Estimated by a model fitted to DFT

Formula, Space group, System, Theory, Remark, Result
SiC, -, "N interstitial in the -3 charge state, 4H", ML-r2SCAN, -, diffusion barrier 2.43 eV
zinc-blende AlAs, -, H interstitial paired with the Li_i defect at nearest-neighbour distance, surrogate HSE06, -, binding energy (attraction positive) for H_i(+1) + Li_i(+1) → H_i–Li_i(+2) -0.26 eV
wurtzite GaN, -, complex of substitutional hafnium on the gallium sublattice and sodium replacing a gallium atom, ML-HSE06, -, charge-conserving binding energy for Hf_Ga(+1) + Na_Ga(-2) → Hf_Ga–Na_Ga(-1) 1.09 eV
h-BN, P63/mmc, nearest-neighbour configuration of the Al_B substitutional defect and substitutional Sr on the B site, estimated HSE06, shallow levels aren't counted, transition level below conduction band (0/-1) 3.05 eV
HfO2, Pca21, complex of selenium substituting for oxygen and tantalum replacing a hafnium atom, surrogate HSE06, -, binding energy (Fermi level at the host's own trapped hole's level) -0.98 eV
monoclinic ZrO₂, -, "migration of the vanadium interstitial, charge state 0", ML-estimated r2SCAN, -, migration barrier 2.48 eV
wurtzite BeO, -, single Li interstitial with As substituting for Be as its nearest neighbour, ML-estimated HSE06, shallow levels aren't counted, distance of the -2/-4 level below the conduction band 0.23 eV
silicon, -, Ag on Si's site next to Te on Si's site, ML-HSE06, shallow levels aren't counted, "+2/+1 level, VBM-referenced 0.03 eV"
diamond, -, substitutional O on the C sublattice diffusing with a C vacancy in charge state 0, ML-r2SCAN, -, migration barrier 6.3 eV
w-AlN, -, Fe substituting for Al as a nearest neighbour of the Fe-on-Al substitution, surrogate HSE06, shallow levels aren't counted, energy of the +1/0 transition above the valence band top 0.33 eV
alpha-quartz GeO2, -, nearest-neighbour configuration of a single Ta atom replacing Ge and the Sn-on-Ge substitution, estimated HSE06, -, complex binding energy for total charge 0 0.13 eV
"SiGe, ordered as zinc blende (the real alloy is random)", -, vacancy of Ge next to interstitial C, surrogate HSE06, shallow levels aren't counted, +1/0 level relative to the VBM 0.07 eV
α-Al2O3, -, one Si atom in place of a host Al atom next to Li at an interstitial site, surrogate HSE06, -, binding energy (positive if they attract) (Fermi level at the conduction band's bottom) 1.66 eV
germanium, -, "complex of a C_Ge substitution and an extra, interstitial Cu atom", surrogate HSE06, -, charge-neutral pair binding energy 0.03 eV
bixbyite In2O3, -, S atom occupying an O site beside C replacing an O atom, surrogate HSE06, shallow levels aren't counted, +4/+2 transition level relative to the CBM (downward) 0.61 eV
zinc-blende GaSb, -, N substituting for Sb adjacent to one C atom in an interstitial position, ML-HSE06, -, Fermi-level-dependent binding energy at the valence band's top 1.34 eV
alpha-quartz SiO2, P3221, As substituting for O paired with interstitial Na, surrogate HSE06, shallow levels aren't counted, +2/+1 level relative to the VBM 1.46 eV
rhombohedral LaAlO3, -, nearest-neighbour pair of a single Cu interstitial and Co at an interstitial site, ML-predicted HSE06, shallow levels aren't counted, +2/+1 ionization level above the VBM 4.22 eV
β-Si3N4, P63/m, nearest-neighbor pair of Zn substituting for Si and C on the N site, surrogate HSE06, shallow levels aren't counted, transition level above valence band (+2/+1) 0.71 eV
fluorite CeO2, -, O vacancy immediately neighbouring Fe substituting for Ce, ML-HSE06, shallow levels aren't counted, E(+3/+2) − E_VBM 0.73 eV
hexagonal La2O3, P-3m1, nearest-neighbour pair of one Y atom in place of a host La atom and As substituting for O, ML-estimated HSE06, -, binding energy (positive if they attract) (between neutral defects) 0.35 eV
anatase TiO2, -, P on the Ti sublattice and Na at an interstitial site on neighbouring sites, ML-predicted HSE06, -, binding energy (positive if they attract) (Fermi level at the host's own trapped hole's level) 0.19 eV
CaF2, Fm-3m, interstitial N adjacent to Mn substituting for Ca, ML-predicted HSE06, shallow levels aren't counted, charge transition level (-1/-2) below the conduction band minimum 1.7 eV
2H-WSe2, P63/mmc, single Ba atom replacing W paired with the O_Se substitutional defect at nearest-neighbour distance, ML-predicted HSE06, -, stabilization energy of the pair in Ba_W(0) + O_Se(0) → Ba_W–O_Se(0) 1.32 eV